compound; functional; remark; work of adhesion (lesser of the work of separation and twice the metal surface energy) [J/m^2]
Ni(111) on a BaO(110) substrate; ML-r²SCAN+rVV10; this method failed a lab check; 1.30
Sn(100) on LaGaO3(010) (orthorhombic perovskite structure); ML-r²SCAN+rVV10; this method failed a lab check; 1.24
Pt3Sn(111) on a Ti-terminated PbTiO3(100) substrate; ML-r²SCAN+rVV10; this method failed a lab check; 1.11
Co(0001) on a Zr-terminated ZrB2(0001) substrate; ML-r²SCAN+rVV10; this method failed a lab check; 4.68
Al(001) on a Ti-terminated PbTiO3(100) substrate; ML-r²SCAN+rVV10; this method failed a lab check; 1.26
Re(0001) on YTaO4(−111) (M′-fergusonite structure); ML-r²SCAN+rVV10; this method failed a lab check; 1.32
CuZn(110) on a C49-structured TiSi2(001) substrate; ML-r²SCAN+rVV10; this method failed a lab check; 2.62
K(110) on CaO(110) (rock salt structure); ML-r²SCAN+rVV10; this method failed a lab check; 0.272
CuAu(101) on a polar orthorhombic hafnia-structured HfO2(210) substrate; ML-r²SCAN+rVV10; this method failed a lab check; 1.08
Mo(110) on TiSi2(010) (C54 structure); ML-r²SCAN+rVV10; this method failed a lab check; 4.33
Sn(100) on WSi-ended W5Si3(110) (W5Si3 structure); ML-r²SCAN+rVV10; this method failed a lab check; 1.17
Sn(100) on a PtSi(210) substrate; ML-r²SCAN+rVV10; this method failed a lab check; 1.19
Co(0001) on a PtSi(210) substrate; ML-r²SCAN+rVV10; this method failed a lab check; 3.20
V(110) on a NiGe(111) substrate; ML-r²SCAN+rVV10; this method failed a lab check; 4.04
Sc(0001) on a ReB2(11−20) substrate; ML-r²SCAN+rVV10; this method failed a lab check; 2.99
Ni(001) on a 4H-structured SiC(11−20) substrate; ML-r²SCAN+rVV10; this method failed a lab check; 3.64
Ir(111) on a Nb-terminated NbB2(0001) substrate; ML-r²SCAN+rVV10; this method failed a lab check; 6.1
Mo(110) on Ta2O5(110) (B-type pentoxide structure); ML-r²SCAN+rVV10; this method failed a lab check; 1.75
Au(111) on a MgWO4(010) substrate; ML-r²SCAN+rVV10; this method failed a lab check; 0.53
Ta(110) on a TaB(101) substrate; ML-r²SCAN+rVV10; this method failed a lab check; 4.91
Pd(001) on TaSi2(10−11) (C40 structure); ML-r²SCAN+rVV10; this method failed a lab check; 4.23
NiAl(110) on Ti2N(111) (anti-rutile structure); ML-r²SCAN+rVV10; this method failed a lab check; 2.72
Ni(001) on TiSi2(010) (C49 structure); ML-r²SCAN+rVV10; this method failed a lab check; 4.43
Al(111) on a Mo2C(111) substrate; ML-r²SCAN+rVV10; this method failed a lab check; 2.05